NaScSe2 in R-3m, no. 166
functional: ML-r²SCAN
hole density-of-states effective mass: 1.20 m0

Ta8GaSn3W4 in P42/mmc
functional: ML-r²SCAN
ε″ (interband, 0.5 eV): 67

Rb3HfV2Cl3O16 in P2_1/c, no. 14
functional: ML-r²SCAN
second-order elastic constant C66: 13.5 GPa

Gd5Y2BiO12 in C2/m, no. 12
functional: ML-HSE06
birefringence: 0.051

LaGa4 in I4/mmm, no. 139
functional: ML-r²SCAN
second-order elastic constant C66: 30.1 GPa

Zn3Lu2O5F2 in I4/mmm, no. 139
functional: ML-r²SCAN
in-plane (ab) hole effective mass: 0.74 m0

Ba2Pd4Si3 in Cmce
functional: ML-r²SCAN
real dielectric function ε1(633 nm): -1.4

CaAgPO4 in Cmcm, no. 63, at 300 kelvin
functional: ML-r²SCAN
lattice thermal conductivity (kL): 2.90 W/mK

Pt2ZnSn4 in R-3m, no. 166
functional: ML-r²SCAN
ε″ (interband, 2 eV): 22.3

Ca5Ag4Pt in P4/mmm
functional: ML-r²SCAN
Young's modulus: 50 GPa

BaLuYSn2Se in Pmmn
functional: ML-r²SCAN
product of resistivity and mean free path: 34.5 ×10⁻¹⁶ Ω m²

Hf8Sb3As3 in Pbca, no. 61
functional: ML-r²SCAN
universal anisotropy index A^U: 0.39